{"compound": "tetragonal barium strontium sulfide (BaSrS2)", "space_group": "P42/mmc", "system": "temperature: 300", "method": "ML-r²SCAN+rVV10", "direction-averaged phonon thermal conductivity of the isotopically pure crystal at 300 K from the Boltzmann transport equation with r2SCAN [W/(m·K)]": 6}
{"compound": "monoclinic ZnBa2SbN", "space_group": "P21/m", "system": "at 300 K", "method": "ML-r²SCAN+rVV10", "isotope-pure lattice thermal conductivity (LTC) [W/(m·K)]": 2.3}
{"compound": "triclinic gallium hafnium oxide (Ga2HfO5)", "space_group": "P-1", "system": "at 300 K", "method": "ML-r²SCAN", "isotope-pure lattice thermal conductivity (LTC) [W/(m·K)]": 5}
{"compound": "orthorhombic TaO2F (tantalum dioxyfluoride)", "space_group": "P212121", "system": "at 300 K", "method": "ML-r²SCAN+rVV10", "isotope-pure lattice thermal conductivity (LTC) [W/(m·K)]": 5}
{"compound": "hexagonal sodium magnesium zinc phosphide (Na2MgZnP2)", "space_group": "P-6m2", "system": "at 300 K", "method": "ML-r²SCAN", "isotope-pure lattice thermal conductivity (LTC) [W/(m·K)]": 2.9}
{"compound": "orthorhombic magnesium cobalt manganese oxide (MgCoMnO4)", "space_group": "Imma", "system": "at 300 K", "method": "ML-r²SCAN+U", "isotope-pure lattice thermal conductivity (LTC) [W/(m·K)]": 23}
{"compound": "Ca14Mg3Cd6Hg3Bi4S32", "space_group": "P21/c", "system": "at 300 K", "method": "ML-r²SCAN", "isotope-pure lattice thermal conductivity (LTC) [W/(m·K)]": 1.1}
{"compound": "trigonal strontium zinc oxide (SrZn7O8)", "space_group": "P3m1", "method": "ML-r²SCAN", "direction-averaged phonon thermal conductivity of the isotopically pure crystal at 300 K from the Boltzmann transport equation with r2SCAN [W/(m·K)]": 8}
{"compound": "tetragonal mercury beryllium telluride (HgBeTe2)", "space_group": "I-42d", "system": "at 300 K", "method": "ML-r²SCAN+rVV10", "isotope-pure lattice thermal conductivity (LTC) [W/(m·K)]": 1.7}
{"compound": "orthorhombic indium telluride (In7Te10)", "space_group": "Pmn21", "method": "ML-r²SCAN+rVV10", "direction-averaged phonon thermal conductivity of the isotopically pure crystal at 300 K from the Boltzmann transport equation with r2SCAN [W/(m·K)]": 0.7}
{"compound": "tetragonal potassium aluminum tin sulfide (KAlSnS4)", "space_group": "I-4", "system": "at 300 K", "method": "ML-r²SCAN+rVV10", "isotope-pure lattice thermal conductivity (LTC) [W/(m·K)]": 1.1}
{"compound": "rhombohedral lithium lutetium selenide (LiLuSe2)", "space_group": "R-3m", "system": "temperature: 300", "method": "ML-r²SCAN", "direction-averaged phonon thermal conductivity of the isotopically pure crystal at 300 K from the Boltzmann transport equation with r2SCAN [W/(m·K)]": 2.6}
{"compound": "monoclinic MgAg2GeS4", "space_group": "C2/c", "system": "at 300 K", "method": "ML-r²SCAN", "isotope-pure lattice thermal conductivity (LTC) [W/(m·K)]": 0.5}
{"compound": "Cs3NaCu4Si4Se12", "space_group": "P4cc", "system": "temperature: 300", "method": "ML-r²SCAN", "direction-averaged phonon thermal conductivity of the isotopically pure crystal at 300 K from the Boltzmann transport equation with r2SCAN [W/(m·K)]": 0.4}
{"compound": "In6O8(O2)", "space_group": "P21/c", "system": "at 300 K", "method": "ML-r²SCAN", "isotope-pure lattice thermal conductivity (LTC) [W/(m·K)]": 4}
{"compound": "monoclinic C4H8AgNO4S2", "space_group": "P21/c", "system": "at 300 K", "method": "ML-r²SCAN", "isotope-pure lattice thermal conductivity (LTC) [W/(m·K)]": 0.8}